# Learned estimates of DFT results

Ca₃Rh₂H₁₂ in C2
functional: ML-r2SCAN meta-GGA
elastic stiffness C11: 91 GPa

Ca2PdSn in Amm2
functional: ML-r2SCAN meta-GGA
elastic stiffness C11: 59 GPa

Zr₉In₆Ge₃Pt₂ in P6̄m2
functional: ML-r2SCAN meta-GGA
elastic stiffness C11: 190 GPa

Y₅Er₆Mn₃Bi₃ in Pm
functional: ML-r2SCAN meta-GGA
elastic stiffness C11: 100 GPa